Estimated by a model fitted to DFT

Pm-3m Sc3InN (110) on top of Pm-3m TmAu (110)
functional: estimated r²SCAN+rVV10
W_sep: 2.12 J/m^2

Pm-3m HfIr3 (111) on top of Imm2 Cu2SnTe3 (121)
functional: estimated r²SCAN+rVV10
W_sep: 2.69 J/m^2

P6/mmm ScB2 (10-11) on top of P21/m TaS3 (10-1)
functional: estimated r²SCAN+rVV10
W_sep: 1.19 J/m^2

Fm-3m TiN(100) on R-3m CuCrO2(1-102)
functional: estimated r²SCAN+rVV10
remark: this method failed a lab check: work of separation
W_sep: 2.12 J/m^2

interface between Zr (0001) and Sr-terminated SrZrO3 (101)
functional: estimated r²SCAN+rVV10
remark: this method failed a lab check: a work of adhesion's change between two substrates
W_sep: 1.53 J/m^2

Fm-3m Th (111) on top of R-3m B13C2 (0001)
functional: estimated r²SCAN+rVV10
W_sep: 4.04 J/m^2

P6/mmm YB2(10-11) on P4/nmm ZrS(001)
functional: estimated r²SCAN+rVV10
W_sep: 1.37 J/m^2

interface between Ca (111) and Li3PO4 (010)
functional: estimated r²SCAN+rVV10
remark: this method failed a lab check: a work of adhesion's change between two substrates
W_sep: 0.59 J/m^2

Im-3m Fe(110) on Pnma GdScO3(001)
functional: estimated r²SCAN+rVV10
remark: this method failed a lab check: work of separation
W_sep: 2.17 J/m^2

P4/nmm HfSiS (001) on top of Pnma Ca2Sn (100)
functional: estimated r²SCAN+rVV10
remark: this method failed a lab check: work of separation
W_sep: 0.75 J/m^2

I4mm Pb2ZrTiO6 (110) [perovskite (100)] on top of Cmcm DyCl3 (001)
functional: estimated r²SCAN+rVV10
W_sep: 0.29 J/m^2

Sr(111) on N-ended TaN(11−21) (ε-TaN structure)
functional: estimated r²SCAN+rVV10
remark: this method has passed no lab check, and failed one on pairs that react
W_sep: 2.33 J/m^2

Pm-3m PrMg (100) on top of P63/mmc Zn (0001)
functional: estimated r²SCAN+rVV10
W_sep: 2.09 J/m^2

Fm-3m ThSe(100) on Fm-3m HfC(100)
functional: estimated r²SCAN+rVV10
W_sep: 1.3 J/m^2

Fd-3m HfMo2(111) on P42/mnm MgH2(101)
functional: estimated r²SCAN+rVV10
remark: this method failed a lab check: work of separation
W_sep: 2.55 J/m^2

Fm-3m Ag(100) on Pnma FeB(001)
functional: estimated r²SCAN+rVV10
W_sep: 2.28 J/m^2